None of the values below was calculated or measured; each is a machine-learned estimate of what the named method would yield. Some random noise has been added.

Estimated HSE06 predicts the pairwise binding energy for the first-neighbour pair formed by Cl at a site normally held by Ge and substitutional Se on the Ge site in germanium (remark: all defects neutral) to be about 1.7 eV.
The predicted neutral-state binding energy for an interstitial Li atom directly beside the Pd_i defect in SiGe, ordered as zinc blende (the real alloy is random), using estimated HSE06, is 1.18 eV.
When Ge containing interstitial Al attached to the vacancy-centred SnV cluster is treated with estimated HSE06, the interstitial detachment energy (cost of moving the added interstitial far from the cluster, all species neutral) is 4.8 eV.
For a defect pair in SiGe with Ta at a site normally held by Ge next to the F_Si substitutional defect, the estimated HSE06 pair binding strength (energy by which the neutral pair lies below its separate neutral constituents) is 2.0 eV.
[estimated HSE06] The binding energy (energy released when two neutral defects form a neutral pair) for the C interstitial and the W_i defect side by side in SiGe, ordered as zinc blende (the real alloy is random) is about 1.2 eV.
With exchange and correlation described by estimated HSE06, the binding energy (energy released when two neutral defects form a neutral pair) for SiGe, ordered as zinc blende (the real alloy is random) with a single Cr interstitial sitting right next to the F-on-Si substitution is 2.22 eV.
As for Au substituting for Ge immediately neighbouring S occupying one Si site in SiGe, ordered as zinc blende (the real alloy is random) (remark: all defects neutral), the binding energy with estimated HSE06 comes out at 2.0 eV.
In the case of a single Ru interstitial next to the Li_Ge substitutional defect in SiGe, ordered as zinc blende (the real alloy is random), the pair stabilization energy (energy saved by combining two neutral defects into a neutral complex) from estimated HSE06 is about 2.59 eV.
Applied to H at an interstitial site added to a vacant site bordered by one Sb in substitutional positions in Si (remark: all defects neutral), estimated HSE06 gives the stepwise interstitial binding energy as about 2.37 eV.
If estimated HSE06 is used for a single Zn interstitial immediately neighbouring one Se atom in place of a host Ge atom in Ge (Fd-3m), the resulting neutral-state binding energy is 1.5 eV.
The value we adopt for the estimated HSE06 neutral complex binding energy of an extra Ru atom between lattice sites with a vacancy as its nearest neighbour in silicon is 3.7 eV.
Note that the estimated HSE06 pairwise binding energy for the Ca-on-Si substitution directly beside As on the Ge sublattice in SiGe, ordered as zinc blende (the real alloy is random) (remark: all defects neutral) is 1.97 eV.
Checked the estimated HSE06 interstitial trapping energy (energy before capture minus energy after, neutral charge states throughout) for the vacancy-centred MgV cluster in silicon after capturing one Co atom in an interstitial position and got about 2.5 eV.
The predicted binding energy of the added interstitial for Ge containing one Cu atom in an interstitial position attached to a cluster of four Te substituted next to a vacancy (remark: all defects neutral), using estimated HSE06, is 1.3 eV.
For Pt substituting for Ge and a single Ru interstitial side by side in germanium, estimated HSE06 gives the neutral-state binding energy as 1.6 eV.
Note on one Ru atom in an interstitial position held at a dopant-vacancy complex of composition Se4V in germanium (remark: all defects neutral): interstitial-to-cluster binding energy with estimated HSE06 is 1.48 eV.
For Si containing a single Ag interstitial attached to the vacancy-dopant cluster TeV, the estimated HSE06 trap binding energy (last interstitial only, all species neutral, positive if trapped) is 3.8 eV.
As for Re substituting for Ge and one In atom in place of a host Ge atom on neighbouring sites in SiGe (F-43m), the neutral-state binding energy with estimated HSE06 comes out at 0.1 eV.
